Calculated results with some random noise added

crystal  space group  case  theory  remark  result
wurtzite GaN  P63mc  P at a site normally held by N paired with the Li_Ga substitutional defect at nearest-neighbour distance  approximate HSE06  Li_Ga–P_N(+2) can rearrange into a lower defect; Li_Ga–P_N can rearrange into a lower defect  stabilization energy of the pair in Li_Ga(+1) + P_N(+1) → Li_Ga–P_N(+2) 4.29 eV
β-Ga2O3  C2/m  missing oxygen atom beside a calcium atom occupying a gallium site  approximate HSE06  -  binding energy (positive if they attract) (Ca_Ga(-1) + v_O(+2) → Ca_Ga–v_O(+1)) 0.92 eV
wurtzite AlN  P63mc  complex of S at a N site and Ti substituting for Al  approximate HSE06  -  binding energy (positive if they attract) (S_N(+1) + Ti_Al(+1) → S_N–Ti_Al(+2)) -0.55 eV
4H-SiC  P63mc  one C atom in an interstitial position adjacent to C occupying one Si site  approximate HSE06  -  defect-pair binding energy for C_Si(0) + C_i(+1) → C_Si–C_i(+1) 3.29 eV
theta-Al2O3  -  vacant O site as a nearest neighbour of F at a site normally held by O  approximate HSE06  -  complex binding energy for total charge 0 0.58 eV
diamond  -  Si-on-C substitution and a vacancy left by a missing C atom side by side  approximate HSE06  -  energy lowering upon pairing, Si_C(0) + v_C(-1) → Si_C–v_C(-1) 6.42 eV
α-quartz SiO2  P3221  vacancy left by a missing Si atom directly beside the S-on-O substitution  approximate HSE06  -  binding energy (positive if they attract) (S_O(0) + v_Si(0) → S_O–v_Si(0)) 6.43 eV
silicon  -  complex of one Ga atom in place of a host Si atom and the Al-on-Si substitution at nearest-neighbour separation  approximate HSE06  -  binding energy of the neutral pair 0.61 eV
zinc-blende InP  -  Zn on In's site next to a vacancy of In  approximate HSE06  Zn_In–v_In(0) can rearrange into a lower defect; the host may rearrange around Zn_In–v_In(0); Zn_In–v_In can rearrange into a lower defect; v_In(0) can rearrange into a lower defect; the host may rearrange around v_In(0); v_In can rearrange into a lower defect  fixed-charge binding energy (q = 0) 1.69 eV
C-type Sc2O3  -  complex of a vacant O site and a H_i interstitial  approximate HSE06  -  energy gain upon v_O(0) + H_i(-1) → v_O–H_i(-1) 0.21 eV
beta-Si3N4  -  Ti substituting for Si beside P substituting for Si  approximate HSE06  some electrons of P_Si–Ti_Si(-4) may be the host's own; P_Si–Ti_Si(-4) may not be converged; some electrons of P_Si(-3) may be the host's own  binding energy of the complex formed via P_Si(-3) + Ti_Si(-1) → P_Si–Ti_Si(-4) -1.27 eV
Hf0.5Zr0.5O2 in hafnia's polar orthorhombic form, with Hf and Zr in alternate (001) planes  -  nearest-neighbour pair of substitutional Al on the Zr site and the Mg_Hf substitutional defect  approximate HSE06  the host may rearrange around Al_Zr–Mg_Hf(-1); Al_Zr–Mg_Hf can rearrange into a lower defect  energy lowering upon pairing, Al_Zr(0) + Mg_Hf(-1) → Al_Zr–Mg_Hf(-1) 0.8 eV
monoclinic HfO2  -  Ti_Hf-V_Hf pair  approximate HSE06  the host may rearrange around Ti_Hf–v_Hf(-1); Ti_Hf–v_Hf can rearrange into a lower defect; the host may rearrange around v_Hf(-1)  binding energy (positive if they attract) (Ti_Hf(0) + v_Hf(-1) → Ti_Hf–v_Hf(-1)) 0.46 eV
bixbyite In2O3  Ia-3  interstitial O in the first coordination shell of W on the In sublattice  approximate HSE06  -  binding energy at E_F = mid-gap 0.67 eV
monoclinic ZrO2  P21/c  single O vacancy in the first coordination shell of Nb substituting for Zr  approximate HSE06  -  binding energy in the neutral charge state 0.51 eV
hexagonal La2O3  -  zirconium substituting for lanthanum paired with a missing oxygen atom  approximate HSE06  -  binding energy (positive if they attract) (Fermi level at the host's own trapped hole's level) 0.42 eV
rutile SnO2  -  complex of a Ga atom occupying a Sn site and a vacant O site  approximate HSE06  -  reaction energy gain for Ga_Sn(0) + v_O(+2) → Ga_Sn–v_O(+2) 0.37 eV